# Estimates from a network trained on simulations (not calculations)

[ML-r²SCAN] LaLu2Co3Ge15 [P4/mmm]: v_t = 2.7 km s⁻¹
[ML-r²SCAN] TaO [Pmmn]: v_t = 3.2 km s⁻¹
[ML-r²SCAN] Zn3Al2S6 [P4_2/mcm]: v_t = 3.0 km s⁻¹
[ML-r²SCAN] Ir3Ca5 [Amm2]: v_t = 2.0 km s⁻¹
[ML-r²SCAN] BaZnSbTe4 [Imma]: v_t = 1.4 km s⁻¹
[ML-r²SCAN] Er3TmCd6GaNi [Fmmm]: v_t = 1.9 km s⁻¹
[ML-r²SCAN+U] KCa2Sc4CuP8O30 [P2_1]: v_t = 3.6 km s⁻¹
[ML-r²SCAN] Ba2MgRuZn6 [R-3m]: v_t = 1.8 km s⁻¹
[ML-r²SCAN] Nb2MnS2 [P4/mbm]: v_t = 3.1 km s⁻¹
[ML-r²SCAN] SrLa7Y2Po6S4 [I4mm]: v_t = 2.1 km s⁻¹
[ML-r²SCAN+rVV10] RbTlPdCl4 [Pmmm]: v_t = 1.3 km s⁻¹
[ML-r²SCAN] Sr9TiPb4O5 [P2_1/c]: v_t = 2.1 km s⁻¹